Neural-network predictions for possibly hypothetical materials (not calculations).

## La3ZrIn12 [P4/mmm]
ML-r2SCAN meta-GGA results
plasma energy: 4.79 eV

## orthorhombic BaTiO3 (010) grown on HgCdTe2 (100) [zincblende (110)], coincidence cell 3
ML-r²SCAN+rVV10 with HSE06 band edges results
valence-band edge of BaTiO3 above that of HgCdTe2: -2.52 eV

## Ba3HfTi2O9 [P-3m1], interstitial H
ML-r²SCAN with HSE06 band edges results
remark: further charges may be stable
(+/0) level relative to the valence band maximum: 3.62 eV

## Ti (0001) contact to single-layer ZrNCl
ML-r²SCAN+rVV10 with HSE06 band edges results
remark: this method failed a lab check
ΦBn: -0.23 eV

## SiO2-P2O5-BaO-TiO2 glass (13.6 mol% P2O5, 11.4 mol% BaO and 6.8 mol% TiO2, balance SiO2)
ML-r2SCAN meta-GGA results
remark: a learned potential made the glass
ε(0): 5.55

## MoNi3 on CdTe(001)
ML-r²SCAN with HSE06 band edges results
remark: this method failed a lab check
ΦBn: 0.50 eV

## CaLaCoTaO6 [Pc]
ML-r2SCAN meta-GGA results
ΔHf: -3.05 eV per atom

## Ga3AsSe3 [Pmm2]
ML-r²SCAN+rVV10 results
B0: 46.3 GPa

## AlCuSb2 [P4/nmm], (001) surface
ML-r2SCAN meta-GGA results
WF: 4.74 eV

## interface of GaP0.375As0.625 with Ga0.25In0.75As on GaAs(001)
ML-HSE06+SOC results
remark: this method failed a lab check
conduction-band edge of In0.75Ga0.25As above that of GaAs0.625P0.375: -0.74 eV

## LiMgZnNb3N6 [C2]
ML-r2SCAN meta-GGA results
predicted bandgap energy: 0.00 eV

## Mn2IF3 [Pc]
ML-r²SCAN+U results
effective hole mass: 1.54 mₑ

## MoRu8 [I4/mmm]
ML-r2SCAN meta-GGA results
shear modulus: 192 GPa

## Ga3SbAs2 [Cmc2_1]
ML-r²SCAN+rVV10 results
effective hole mass: 0.37 mₑ

## KNi2SnO3(AsO4) [R-3], (0001) slab
ML-r²SCAN+U results
VBM depth below vacuum: 4.56 eV

## Cs4In2S5 [P-1]
ML-G0W0 with spin-orbit coupling results
predicted bandgap energy: 4.09 eV